Surrogate-model predictions

[surrogate r2SCAN+rVV10] PbCl2(100) deposited on KO(010): separation work = 0.3 J/m²